ML estimates for materials that may not exist (not first-principles results)

With ML-PBEsol, we obtain for Nd5Dy5Ga2AgTe6 (Cmce) a shear modulus μ of 33.3 GPa.
Calculations on interstitial H in TlIn5S6 (P21/m) (in the growth that favours it most) with ML-r2SCAN+rVV10 with HSE06 band edges (remark: further charges may be stable) yield a formation energy ΔEf with the Fermi level at the center of the bandgap of 1.09 eV.
Calculations on the AlGaN (Al content 6.25%)/InAlN (In content 37.5%) heterojunction, (0001) orientation, at the in-plane lattice constant of In₀.₂₅Ga₀.₇₅N with ML-HSE06+SOC (remark: this method failed a lab check) yield a hole barrier from Al₀.₀₆₂₅Ga₀.₉₃₇₅N into In₀.₃₇₅Al₀.₆₂₅N of 0.11 eV.
With ML-HSE06, we obtain for LaBiFe2O6 (R3) an estimated E_gap of 3.32 eV.
With ML-r2SCAN+rVV10, we obtain for an YSr₂N₂(011̄8) slab (R3̄m, #166) an E_vac − EF of 2.42 eV.
With ML-r2SCAN, we obtain for a Ni₃Sc₂Ge(101̄1) slab (P6₃/mmc, #194) a surface formation energy of 1.84 J/m^2.
Calculations on substitutional F on the O site in nickel selenate (Cmcm, #63) with ML-r2SCAN with HSE06 band edges (remark: further charges may be stable) yield a (-1/0) acceptor level above the valence band of 2.49 eV.
Calculations on the 1L-PdSe₂/Ta₂Se interface with ML-r2SCAN+rVV10 with HSE06 band edges (remark: this method failed a lab check) yield an n-type barrier height of 0.60 eV.
Calculations on Mo₄Cs₅PO₁₆ (P1̄, #2) with ML-r2SCAN yield a compression modulus of 21.8 GPa.
With ML-r2SCAN+rVV10, we obtain for SrSn (R-3m) a formation energy from the elements of -0.69 eV per atom.
Calculations on 1L-MoS₂ with an amorphous Y₀.₈Zr₀.₂O₁.₆ overlayer with ML-r2SCAN with hybrid band edges (remark: a learned potential made the glass; this method failed a lab check) yield a conduction-band offset ΔEc (barrier for electrons) of 3.36 eV.
Calculations on AlSb (110) (F4̄3m)/GaAs (110) (F4̄3m) with ML-r2SCAN+rVV10 with HSE06 band edges yield a hole barrier from AlSb into GaAs of -0.03 eV.
With ML-r2SCAN+rVV10, we obtain for amorphous Al₀.₅₇Hf₀.₂₄Sc₀.₁₉O₀.₆₅N₀.₆₅ (remark: a learned potential made the glass) an energy of formation of -2.44 eV per atom.
With ML-r2SCAN+rVV10, we obtain for a TiSi₂ (010) (Cmcm)/KErTe₂ (0001) (R3̄m) stack, fit 2 (remark: this method failed a lab check) an ideal work of separation of 0.37 J/m^2.
With ML-RPBE, we obtain for a Pt₃Ge₂(110) slab (Cmcm, #63) a ΔE_ads(CO) at the RPBE level of -0.69 eV.
Calculations on amorphous Si₂₅Te₂₅Sb₂₃Ga₁₆Se₁₁ with ML-r2SCAN+D3 (remark: a learned potential made the glass) yield a ΔEf of -0.08 eV per atom.
With ML-r2SCAN, we obtain for amorphous Ti53Al47 oxide (remark: a learned potential made the glass) a DC dielectric constant of 18.2.
Calculations on a Mg (0001) (P6₃/mmc) contact on HfSe₃ (001) (P2₁/m) with ML-r2SCAN+rVV10 with HSE06 band edges (remark: this method failed a lab check) yield an n-type barrier height of 0.14 eV.
With ML-r2SCAN with hybrid band edges, we obtain for amorphous Lu2O3 on InAlAs2 (remark: a learned potential made the glass; this method failed a lab check) a conduction-band offset ΔEc (barrier for electrons) of 1.60 eV.
With ML-r2SCAN, we obtain for Al₃Sc₃Mg₃Si₃P₆N₂₂ (Pc, #7) an estimated E_gap of 3.21 eV.
Calculations on GaIrFeZr (F4̄3m, #216) with ML-r2SCAN yield a plasma frequency ωp of 1.61 eV.
Calculations on amorphous As₆₅Sb₂₇Zn₈ with ML-r2SCAN (remark: a learned potential made the glass) yield a DC dielectric constant of 25.4.
With ML-r2SCAN, we obtain for CuFe₂Nb₂Zr₂ (C2, #5) a formation energy from the elements of -0.02 eV per atom.
Calculations on amorphous Al90Zr10 oxide with ML-r2SCAN with HSE06's shift (remark: a learned potential made the glass; this method failed a lab check) yield an estimated Tauc gap of 5.67 eV.